# Predictions of a model fitted to DFT (not calculations)

| Formula | Symmetry | Method | Frequency of the strongest IR mode [cm⁻¹] |
|---|---|---|---|
| MgRb₂F₆ | Fm-3m | ML-r2SCAN+U | 484 |
| SrB₂O₅H₂ | P2₁ | ML-DFT-r2SCAN | 2795 |
| NdAs₃O₉ | Cc | ML-DFT-r2SCAN | 840 |
| Ni₂FeNbO₆ | P4/nmm | ML-r2SCAN+U and HSE06 | 479 |
| NiMgB₈O₁₄ | Amm2 | ML-r2SCAN+U and HSE06 | 970 |
| ZrSm₂PbO₇ | P4₁22 | ML-r2SCAN and HSE06 | 334 |
| VSn₃O₅ | P1 | ML-r2SCAN+U and HSE06 | 538 |
| TaCaSiO₄N | C2/c | ML-DFT-r2SCAN | 797 |
| Te₄PdPtO₁₀ | Ima2 | ML-DFT-r2SCAN | 554 |
| NaLiZrS3 | Cmcm | ML-DFT-r2SCAN | 177 |
| Sr₈O₉ | Immm | ML-DFT-r2SCAN | 183 |
| Ga₃BGeS₇ | P6₃ | ML-DFT-r2SCAN | 614 |
| SnAgLa₃S₇ | P6₃ | ML-DFT-r2SCAN | 195 |
| YNb₃P₆O₂₄ | R3 | ML-DFT-r2SCAN | 950 |
| Sn₃BaO₄ | P-62c | ML-DFT-r2SCAN | 422 |
| LiRbN₂H₄S₂O₆ | P-1 | ML-DFT-r2SCAN | 1889 |
| CdSiSnSe | R3m | ML-r2SCAN+rVV10 and r2SCAN | 323 |
| Ba₅Sb₃Cl | I4/mcm | ML-r2SCAN+rVV10 and r2SCAN | 128 |
| CuMn2(PO4)2 | P-1 | ML-r2SCAN+U and HSE06 | 990 |
| BiAlSc₂La₂O₈ | C2/m | ML-PBEsol+U | 394 |
| PbHfAs₂O₈ | R3m | ML-DFT-r2SCAN | 816 |
| CuMn₂V₂O₈ | P-1 | ML-r2SCAN+U and HSE06 | 712 |
| WO₂ClF | Cc | ML-r2SCAN and HSE06 | 804 |
| CdCu₂SiTe₂S₂ | P-1 | ML-r2SCAN+rVV10 and r2SCAN | 471 |